Predictions of a model fitted to DFT for materials that may not exist (not simulated directly)

When hexagonal Ta₂Co₄Ni₁₂Sn [#191] is calculated with ML-DFT (r2SCAN), the Young's modulus E is 237 GPa.
When orthorhombic ScZr₂Cu₃Cd₃ [#38] is calculated with ML-DFT (r2SCAN), the Young's modulus E is 111 GPa.
When cubic actinium nitride [#225] is calculated with ML-DFT (r2SCAN), the Young's modulus E is 155 GPa.
We ran ML-DFT-PBEsol on monoclinic K₂Al₂PtTiO₈ [#4] and found that its Young's modulus E is 94 GPa.
We ran ML-DFT (r2SCAN) on triclinic Pt₁₀As₃Te₁₇ [#2] and found that its Young's modulus E is 76 GPa.
When tetragonal Ni₇GeAs₂ [#139] is calculated with ML-DFT (r2SCAN), the Young's modulus E is 172 GPa.
When Tb2BiTe2 [I4/mmm] is calculated with ML-r2SCAN+rVV10, the Young's modulus E is 73 GPa.
When KSi2Se4(SeH) [C2/m] is calculated with ML-DFT (r2SCAN), the Young's modulus E is 15.9 GPa.
We ran ML-DFT (r2SCAN) on orthorhombic ScHf₂Zn₂ [#63] and found that its Young's modulus E is 125 GPa.
We ran ML-DFT (r2SCAN) on hexagonal Al₉Ir₂Pt₄W₃ [#186] and found that its Young's modulus E is 253 GPa.
We ran ML-DFT (r2SCAN) on orthorhombic K₂SiN₂ [#46] and found that its Young's modulus E is 67 GPa.
We ran ML-DFT (r2SCAN) on hexagonal Ti₂Pt₃Ni₃ [#194] and found that its Young's modulus E is 289 GPa.